Output of a DFT surrogate for real and hypothetical materials:

[ML-DD-RSH-CAM] AlN in Fm-3m, Mg on Al's site (remark: further charges may be stable): transition level above valence band (+1/0) = 0.2 eV
[ML-HSE06] orthorhombic YGaO3 in Pnma, orthorhombic, point defect Si_Ga (remark: further charges may be stable): transition level above valence band (+1/0) = 5.9 eV
[ML-HSE06] triclinic SrDy2Si3Se10 in P-1, triclinic, point defect Se_i (remark: further charges may be stable; 4f levels left out): transition level above valence band (+1/0) = 0.6 eV
[ML-DD-RSH-CAM] tetragonal PbAu2F8 in I-4, tetragonal, point defect v_Au (remark: further charges may be stable): transition level above valence band (+1/0) = 2.0 eV
[ML-DD-RSH-CAM] rhombohedral ZnPdF6 in R-3, rhombohedral, point defect In_Zn (remark: further charges may be stable): transition level above valence band (+1/0) = 4.3 eV
[ML-HSE06] diamond (C), point defect N_C (remark: further charges may be stable): transition level above valence band (+1/0) = 3.4 eV
[ML-DD-RSH-CAM] tetragonal BaSrZrSnO6 in I-42d, tetragonal, point defect H_O (remark: further charges may be stable): transition level above valence band (+1/0) = 5.5 eV
[ML-r2SCAN with HSE06 band edges] Na2PtSe2 in Cmc21, Sb on Se's site (remark: further charges may be stable): transition level above valence band (+1/0) = 0.2 eV
[ML-HSE06] trigonal Rh3P2S8 in P-3m1, trigonal, point defect Li_i (remark: further charges may be stable): transition level above valence band (+1/0) = 1.8 eV
[ML-r2SCAN with HSE06 band edges] tetragonal CoAlN2 in P4/m, tetragonal, point defect C_N (remark: further charges may be stable): transition level above valence band (+1/0) = 0.5 eV
[ML-r2SCAN with HSE06 band edges] Zn2VN3 in Cmc21, Tm on Zn's site (remark: further charges may be stable; 4f levels left out): transition level above valence band (+1/0) = 2.2 eV
[ML-HSE06] orthorhombic GaVO4 in Cmcm, orthorhombic, point defect Mn_Ga (remark: further charges may be stable): transition level above valence band (+1/0) = 1.5 eV
[ML-HSE06] orthorhombic LaRhO3, point defect F_O (remark: further charges may be stable): transition level above valence band (+1/0) = 1.5 eV
[ML-r2SCAN with HSE06 band edges] orthorhombic Cs4Mg3H10 in Cmce, orthorhombic, point defect S_i (remark: further charges may be stable): transition level above valence band (+1/0) = 1.0 eV
[ML-r2SCAN+rVV10 with HSE06 band edges] orthorhombic MgHg2S3 in Imm2, orthorhombic, point defect Al_Mg (remark: further charges may be stable): transition level above valence band (+1/0) = 1.5 eV
[ML-r2SCAN with HSE06 band edges] rhombohedral ZnGeO3 in R3c, rhombohedral, point defect Mo_Zn (remark: further charges may be stable): transition level above valence band (+1/0) = 3.6 eV
[ML-HSE06] orthorhombic LiP7 in Imma, orthorhombic, point defect Ag_P (remark: further charges may be stable): transition level above valence band (+1/0) = 0.4 eV
[ML-DD-RSH-CAM] hexagonal ZnO in P6_3mc, hexagonal, point defect Ni_Zn (remark: further charges may be stable): transition level above valence band (+1/0) = 2.0 eV
[ML-HSE06] rhombohedral BeAlPS in R3m, rhombohedral, point defect Ga_Be (remark: further charges may be stable): transition level above valence band (+1/0) = 2.6 eV
[ML-HSE06] K3Ca2PaS6 in C2/m, Pr on Pa's site (remark: further charges may be stable; 4f levels left out): transition level above valence band (+1/0) = 0.5 eV
[ML-r2SCAN with HSE06 band edges] hexagonal Mg3Si3As4P4 in P6_3, hexagonal, point defect v_Si (remark: further charges may be stable): transition level above valence band (+1/0) = 0.4 eV
[ML-HSE06] rhombohedral Al2O3 in R-3c, rhombohedral, point defect Sc_Al (remark: further charges may be stable): transition level above valence band (+1/0) = 0.5 eV
[ML-HSE06] Li3La3As4 in I-43d, La vacancy (remark: further charges may be stable): transition level above valence band (+1/0) = 0.2 eV
[ML-r2SCAN with HSE06 band edges] monoclinic RbErP2O7 in P2_1/c, monoclinic, point defect Si_Rb (remark: further charges may be stable; 4f levels left out): transition level above valence band (+1/0) = 4.6 eV